Rough figures, taken from calculations and perturbed at random.

The approximate r²SCAN result for the migration barrier (in all three dimensions) of lithium diffusing interstitially in ordered Si0.5Ge0.5 (F-43m, #216, ordered zinc-blende, +1 charge state) is 0.9 eV.
The approximate HSE value of the migration barrier (in all three dimensions) for N migration by the interstitial mechanism in CdTe (F-43m, zinc-blende, charge 0, unpaired electrons: 1) (remark: The search reached its limit of time before it had tried every likely hop, so a lower path is likelier than usual) is 0.72 eV.
With exchange and correlation described by approximate HSE, the migration barrier (within the (0 0 1) plane) for antimony diffusing interstitially in La2O3 (lanthana) (P-3m1, #164, hexagonal, +5 charge state) is about 2.4 eV.
Q: What is the approximate HSE migration barrier (in all three dimensions) for He migration by the interstitial mechanism in Al2O3 (R-3c, corundum, charge 0)? A: about 3.0 eV.
When fluorine diffusing interstitially in SrTiO3 (STO) (I4/mcm, #140, tetragonal, -1 charge state) is treated with approximate HSE, the migration barrier (within the (1 1 0) plane) is about 0.55 eV.
For indium diffusing interstitially in Y3Al5O12 (yttrium aluminum garnet) (Ia-3d, #230, garnet, +1 charge state), the approximate r²SCAN migration barrier (in all three dimensions) is about 0.41 eV.
The approximate HSE value of the migration barrier (within the (0 0 1) plane) for molybdenum diffusing interstitially in BeO (beryllia) (P63mc, #186, wurtzite, +2 charge state, unpaired electrons: 2) is about 2.02 eV.
What does approximate r²SCAN give for the migration barrier (in all three dimensions) of vacancy-assisted diffusion of substitutional zirconium on molybdenum sites in Mo (molybdenum)? about 2.03 eV.
The approximate HSE functional places the migration barrier (in all three dimensions) for Al migration by the vacancy mechanism in InP (F-43m, zinc-blende, on In's site, paired with a vacancy of In, charge -3) at about 1.88 eV.
Here the migration barrier (along [1 0 0]) for antimony diffusing interstitially in ordered In0.5Ga0.5As (P-4m2, #115, ordered zinc-blende, +1 charge state) (remark: The search reached its limit of time before it had tried every likely hop, so a lower path is likelier than usual) is given by approximate HSE as 0.47 eV.
This section concerns Se migration by the vacancy mechanism in InP (F-43m, zinc-blende, on P's site, paired with a vacancy of P, charge 0), whose migration barrier (in all three dimensions) in approximate HSE is about 2.7 eV.
